| Formula | Space group | System | Theory | Remark | Result |
|---|---|---|---|---|---|
| TiYNH glass (atomic ratio Ti:Y:N:H = 56:15:16:13, mass density 2.296 g cm⁻³) | - | - | ML-r2SCAN+rVV10 | a learned potential made the glass | ΔE_form -0.59 eV per atom |
| Cs₃Be₄Tl₃Hg₂Se₁₂ | No. 160 | - | ML-HSE06 | - | clamped-ion dielectric permittivity ε(∞) 6.34 |
| SnRe₂Al | No. 99 | - | ML-PBEsol | - | predicted E_gap 0.00 eV |
| ScVO2(SeO3)2 | P21/c | Mo on V's site | ML-HSE06 | further charges may be stable | charge-state transition level (0/+) referenced to the VBM 2.43 eV |
| NiB₁₂S₁₁O₅₄ | No. 1 | - | ML-r²SCAN | - | E_form -1.73 eV per atom |
| WCo₃ | No. 187 | neutral W vacancy (V(W)), tungsten chemical potential at its upper limit | ML-r²SCAN | - | E_form 1.19 eV |
| C₂₂H₁₇P | No. 13 | - | ML-r2SCAN+rVV10 | - | E_form 0.05 eV per atom |
| lanthanum aluminium oxide | No. 62 | La vacancy migration, ion charge: 3, path: the easiest | ML-HSE06 on a learned potential's paths | - | migration energy ΔEm 4.27 eV |
| Sc₂TiO₅ | No. 8 | - | ML-r2SCANh | without LO-TO splitting | highest phonon wavenumber at q = 0 (without LO–TO splitting) 762 cm-1 |
| Sb₃WO₆ | No. 146 | - | ML-r2SCAN+U | - | K0 30.2 GPa |
| AgBi4SbMo4O21 | P-1 | - | ML-HSE06 | - | predicted E_gap 3.20 eV |
| MgBeSi₂P₄ | No. 82 | - | ML-r²SCAN | - | electron band mass 0.37 m_0 |